Every entry in this file is a machine-learned estimate of what the listed functional would return, not a calculated or measured result. Some random noise has been added.

When NiAl(110)/YOF(0001) with fluorine impurities at 4.0e14 cm⁻² between film and substrate (remark: this method failed a lab check: a work of adhesion's change between two substrates) is treated with estimated r2SCAN+rVV10, the work of separation (relaxed, with the impurity staying on whichever surface gives the lower energy) is about 0.5 J/m2.
Here the binding energy for neutral pair from neutral constituents (positive means attraction) for Pd on Cu's site next to Si on Cu's site in Cu2O (Pn-3m) is given by estimated HSE as 2.58 eV.
In the case of an interface holding fluorine at a coverage of 0.43 ML between Bi(0001) and LaScO3(010) (remark: not checked against measurements), the relaxed separation work (lower of the values for leaving the impurity on the film or on the substrate) from estimated r²SCAN is 0.3 J/m2.
As for a N atom occupying a S lattice site next to the F interstitial in 2H-molybdenum(IV) sulfide (P6$_3$/mmc), the binding energy (positive if they attract) (between neutral defects) with estimated HSE comes out at about 1.39 eV.
Q: What is the estimated HSE pair binding energy (neutral defects, > 0 is attractive) for S on O's site next to interstitial Ti in rutile TiO2 (P42/mnm)? A: 0.4 eV.
